Estimated by a model fitted to DFT

surrogate r2SCAN+rVV10 run on Ca(111)/Ta2Si(101) interface (remark: this method has passed no lab check, and failed one on pairs that react) finished: work of separation = 2.02 J/m²
surrogate r2SCAN+rVV10 run on hexagonal Be(10-10) on top of face-centered cubic Pb(100) finished: work of separation = 1.39 J/m²
surrogate r2SCAN+rVV10 run on NaCl-type NaH(100) on top of cubic Lu2Ti2O7(100) finished: work of separation = 0.92 J/m²
surrogate r2SCAN+rVV10 run on ε-Ni3N(0001) on top of Cu3Au-type HfIr3(110) finished: work of separation = 4.82 J/m²
surrogate r2SCAN+rVV10 run on orthorhombic Ru4Si3(001) on top of tetragonal Ir3Si(001) finished: work of separation = 4.82 J/m²
surrogate r2SCAN+rVV10 run on orthorhombic CoB(110) on top of tetragonal TiAlN2(001) [rock salt (100)] finished: work of separation = 3.31 J/m²
surrogate r2SCAN+rVV10 run on cubic GaP(111)B on top of rhombohedral SbI3(0001) finished: work of separation = 0.37 J/m²
surrogate r2SCAN+rVV10 run on orthorhombic Y4C5(100) on top of cubic GaSb(110) (remark: this method failed a lab check: work of separation) finished: work of separation = 1.12 J/m²
surrogate r2SCAN+rVV10 run on face-centered cubic Au(100) on top of hexagonal Cr2AlC(10-10) finished: work of separation = 2.02 J/m²
surrogate r2SCAN+rVV10 run on cubic Ca3SnO(110) on top of tetragonal AlInP2(100) [zincblende (110)] finished: work of separation = 1.14 J/m²
surrogate r2SCAN+rVV10 run on face-centered cubic Au(100) on top of rhombohedral KDyS2(10-14) (remark: this method failed a lab check: work of separation) finished: work of separation = 1.02 J/m²
surrogate r2SCAN+rVV10 run on tetragonal NbRu(111) on top of tetragonal Zr2Si(101) finished: work of separation = 4.28 J/m²
surrogate r2SCAN+rVV10 run on hexagonal CdS(0001)A on top of cubic AlAs(111)B finished: work of separation = 1.94 J/m²
surrogate r2SCAN+rVV10 run on CsCl-type VTc(110) on top of SiC(110) (F-43m) (remark: this method failed a lab check: work of separation) finished: work of separation = 5.01 J/m²
surrogate r2SCAN+rVV10 run on orthorhombic Cu3Sn(001) on top of matlockite-type PbBrF(001) (remark: this method failed a lab check: work of separation) finished: work of separation = 0.26 J/m²
surrogate r2SCAN+rVV10 run on tetragonal ZrSiSe(001) on top of face-centered cubic Au(111) finished: work of separation = 0.75 J/m²
surrogate r2SCAN+rVV10 run on α-W(110) on top of cubic BaO(100) (remark: this method failed a lab check: work of separation) finished: work of separation = 1.19 J/m²
surrogate r2SCAN+rVV10 run on tetragonal Mo2N(101) on top of cubic SrSe(100) (remark: this method failed a lab check: work of separation) finished: work of separation = 1.61 J/m²
surrogate r2SCAN+rVV10 run on Cr(110)/Ni2B(112) interface (remark: this method has passed no lab check, and failed one on pairs that react) finished: work of separation = 4.52 J/m²
surrogate r2SCAN+rVV10 run on I-43m Li3NbO4(110) on F-43m CuI(110) finished: work of separation = 0.45 J/m²
surrogate r2SCAN+rVV10 run on cubic TmAu(111) on top of cubic BeS(110) (remark: this method failed a lab check: work of separation) finished: work of separation = 1.16 J/m²
surrogate r2SCAN+rVV10 run on hexagonal ScB2(11-20) on top of α-Ga(111) finished: work of separation = 2.81 J/m²
surrogate r2SCAN+rVV10 run on Pm-3m ThTe(110) on Pnnm CaBr2(110) (remark: this method failed a lab check: work of separation) finished: work of separation = 0.43 J/m²
surrogate r2SCAN+rVV10 run on body-centered cubic Nb(110) on top of hexagonal AuSn(0001) finished: work of separation = 3.31 J/m²